Predictions of a model fitted to DFT for real and hypothetical materials (not calculations).

CaGa2N2 in R-3m
functional: ML-r2SCAN
isotropic average of the lattice thermal conductivity tensor at 300 K without isotopic disorder (phonon Boltzmann equation, r2SCAN meta-GGA): 24.2 W/(m K)

MgCdGa2Se5 in P-1, at 300 K
functional: ML-r2SCAN
lattice thermal conductivity κ_pure of isotopically pure material: 2.25 W/(m K)

Ca5Ge10S4N10O6 in R3c, rhombohedral, at 300 K
functional: ML-r2SCAN
lattice thermal conductivity κ_pure of isotopically pure material: 2.00 W/(m K)

Mn5Bi2B3Se10 in I-42d, tetragonal
functional: ML-r2SCAN
isotropic average of the lattice thermal conductivity tensor at 300 K without isotopic disorder (phonon Boltzmann equation, r2SCAN meta-GGA): 1.01 W/(m K)

Ba2AlUO6 in Fm-3m, cubic, at 300 K
functional: ML-r2SCAN+U
lattice thermal conductivity κ_pure of isotopically pure material: 8.2 W/(m K)

CaSr2(TeO4)2(OH)2 in P-1, triclinic, at 300 K
functional: ML-r2SCAN+U
lattice thermal conductivity κ_pure of isotopically pure material: 1.79 W/(m K)

B2SbP in Amm2, at 300 K
functional: ML-r2SCAN
lattice thermal conductivity κ_pure of isotopically pure material: 140 W/(m K)

PGeSe in Pca21, orthorhombic
functional: ML-r2SCAN
isotropic average of the lattice thermal conductivity tensor at 300 K without isotopic disorder (phonon Boltzmann equation, r2SCAN meta-GGA): 4.5 W/(m K)

Ti3Bi2Pb6WO25 in P1, triclinic, at 300 K
functional: ML-r2SCAN
lattice thermal conductivity κ_pure of isotopically pure material: 2.10 W/(m K)

ZnCo4Si2HgTe8 in P21, monoclinic
functional: ML-r2SCAN+rVV10
isotropic average of the lattice thermal conductivity tensor at 300 K without isotopic disorder (phonon Boltzmann equation, r2SCAN meta-GGA): 1.80 W/(m K)

Zn2Si3PN7 in P4/n, temperature: 300
functional: ML-r2SCAN
isotropic average of the lattice thermal conductivity tensor at 300 K without isotopic disorder (phonon Boltzmann equation, r2SCAN meta-GGA): 27.2 W/(m K)

Ra3Lu(BO3)3 in P21, at 300 K
functional: ML-r2SCAN
lattice thermal conductivity κ_pure of isotopically pure material: 1.06 W/(m K)